CsRbI2Br4 (Amm2) | ML-r2SCAN+rVV10 | effective mass of a hole (m*$_{h}$) 1.84 m₀
RbTlCdCl$_{3}$F (P2$_{1}$) | ML-r2SCAN+rVV10 | effective mass of a hole (m*$_{h}$) 1.97 m₀
C$_{8}$H$_{20}$PdClN$_{4}$O$_{2}$ (C2/c) | ML-r2SCAN+rVV10 | effective mass of a hole (m*$_{h}$) 21.8 m₀
Li2Mn(NH2)4 (P21/c) | ML-DFT (r2SCAN) | effective mass of a hole (m*$_{h}$) 6.7 m₀
Al$_{2}$In$_{2}$PoSe$_{5}$ (C2/m) | ML-r2SCAN+rVV10 | effective mass of a hole (m*$_{h}$) 0.72 m₀
Ba$_{3}$Te$_{4}$O$_{11}$ (P$\bar{1}$) | ML-DFT (r2SCAN) | effective mass of a hole (m*$_{h}$) 8.5 m₀
Te$_{11}$CrO$_{36}$ (Pmmm) | ML-DFT (r2SCAN) | effective mass of a hole (m*$_{h}$) 4.7 m₀
KPbMnF$_{6}$ (Fddd) | ML-r2SCAN+U | effective mass of a hole (m*$_{h}$) 4.2 m₀
RbLiUSe$_{3}$ (Cmcm) | ML-r2SCAN+rVV10 | effective mass of a hole (m*$_{h}$) 5.7 m₀
K$_{2}$Na$_{12}$Sn$_{4}$S$_{15}$ (P$\bar{1}$) | ML-DFT (r2SCAN) | effective mass of a hole (m*$_{h}$) 5.4 m₀
Cl6 H1 Hf1 Tl1 (P1) | ML-DFT (r2SCAN) | effective mass of a hole (m*$_{h}$) 2.61 m₀
ordered LiInTe$_{0.5}$Se$_{1.5}$ (C2) | ML-r2SCAN+rVV10 | effective mass of a hole (m*$_{h}$) 0.75 m₀
Sr$_{2}$CaO$_{3}$ (Fddd) | ML-DFT (r2SCAN) | effective mass of a hole (m*$_{h}$) 1.65 m₀
NaCa2NpO6 (R3) | ML-DFT (r2SCAN) | effective mass of a hole (m*$_{h}$) 8.0 m₀
Li$_{2}$NaGaF$_{6}$ (R$\bar{3}$m) | ML-DFT (r2SCAN) | effective mass of a hole (m*$_{h}$) 9.5 m₀
Na4Mg15Zn3Si2S24 (P-1) | ML-DFT (r2SCAN) | effective mass of a hole (m*$_{h}$) 3.14 m₀